# Estimates from a network trained on simulations for possibly hypothetical materials (not first-principles results)

Q: What does ML-r2SCAN meta-GGA give for amorphous Se39Ba26Te27S8 (remark: a learned potential made the glass)?
A: The ε(0) is 19.9.

Q: What does ML-r2SCAN meta-GGA give for amorphous Sc55Mg38N7 oxide (remark: a learned potential made the glass)?
A: The ε(0) is 16.4.

Q: What does ML-r2SCAN meta-GGA give for a-(ZnO)0.655(Ga2O3)0.19(SnO2)0.155 (remark: a learned potential made the glass)?
A: The ε(0) is 12.9.

Q: What does ML-r2SCAN meta-GGA give for amorphous Zr52Ti37Ni11 oxide (remark: a learned potential made the glass)?
A: The ε(0) is 24.8.

Q: What does ML-r2SCAN meta-GGA give for a-Ge8P3Te6Se83 (at.%) (remark: a learned potential made the glass)?
A: The ε(0) is 9.6.

Task: estimate the ML-r2SCAN meta-GGA result for amorphous Zr73Sc27 oxide (remark: a learned potential made the glass).
Answer: ε(0) 23.3

Task: estimate the ML-r2SCAN meta-GGA result for a-Si0.52Al0.41W0.07O1.427N0.292 (remark: a learned potential made the glass).
Answer: ε(0) 6.71

Task: estimate the ML-r2SCAN meta-GGA result for a-(ZrO2)0.35(TiO2)0.27(SiO2)0.23(BaO)0.15 (remark: a learned potential made the glass).
Answer: ε(0) 15.9

Task: estimate the ML-r2SCAN meta-GGA result for amorphous Al88Ga12 oxide (remark: a learned potential made the glass).
Answer: ε(0) 8.9

Q: What does ML-r2SCAN meta-GGA give for a-B21Te23S56 (at.%) (remark: a learned potential made the glass)?
A: The ε(0) is 10.6.

Q: What does ML-r2SCAN meta-GGA give for amorphous Hf56W32Ta12 oxide (remark: a learned potential made the glass)?
A: The ε(0) is 14.6.

Q: What does ML-r2SCAN meta-GGA give for a-(HfO2)0.622(ZrO2)0.342(B2O3)0.036 (remark: a learned potential made the glass)?
A: The ε(0) is 19.9.